Predictions of a model fitted to DFT (not first-principles results).

With ML-r2SCAN+rVV10, we obtain for a rock salt GaSb(2 2 1) slab a γ_surf of 0.51 J/m^2.